Values estimated by a neural network for real and hypothetical materials:

ML-r²SCAN run on Mn2Au (Pnma), (013) surface finished: vacuum work function = 4.35 eV